Surrogate-model predictions

- cubic yttria [Ia-3, No. 206], Cl_{O}–Be_{Y}: ML-estimated hybrid DFT (HSE06) binding energy (positive if they attract) (Be_Y(+1) + Cl_O(+1) → Be_Y–Cl_O(+2)) 1.58 eV
- tetragonal STO, Mo_{Ti}–Be_{Ti}: ML-predicted hybrid DFT (HSE06) (remark: shallow levels aren't counted) transition level above valence band (-1/-2) 3.21 eV
- SiC [F-43m], Ru migration by the vacancy mechanism, 3C, on C's site, paired with a vacancy of C, charge +2: ML-predicted DFT (r2SCAN) migration barrier 6.29 eV
- α-quartz SiO2 [P3221], vacancy of O next to interstitial H: ML-estimated hybrid DFT (HSE06) binding energy (positive if they attract) (Fermi level at the conduction band's bottom) 0.14 eV